Estimated by a model fitted to DFT

At the ML-predicted HSE06 level, Cu on Hf's site next to Sr on Hf's site in monoclinic HfO2 (remark: shallow levels aren't counted) shows a thermodynamic charge transition level (-4/-5) from the valence band of 3.79 eV.